According to ML-r2SCAN+rVV10, Pd2Y5Te2 in Cmce has a minimum unscreened plasma frequency of 1.32 eV.
According to ML-DFT (r2SCAN), ordered Sr0.5Ca0.5RhAu in P-3m1 has a minimum unscreened plasma frequency of 2.04 eV.
At the ML-r2SCAN+rVV10 level, Ce4YTe8 in C2/m shows a minimum unscreened plasma frequency of 0.26 eV.
At the ML-DFT (r2SCAN) level, Ni5VTi6 in P2/m shows a minimum unscreened plasma frequency of 2.06 eV.
According to ML-DFT (r2SCAN), In6Mn6Zn in Immm has a minimum unscreened plasma frequency of 2.47 eV.
According to ML-DFT (r2SCAN), Zr4GaGe in I422 has a minimum unscreened plasma frequency of 3.07 eV.
At the ML-DFT (r2SCAN) level, Al15Mg2La2 in R-3m shows a minimum unscreened plasma frequency of 4.58 eV.
According to ML-DFT (r2SCAN), Rh6In2Zn4MgBa2 in P4/mmm has a minimum unscreened plasma frequency of 2.66 eV.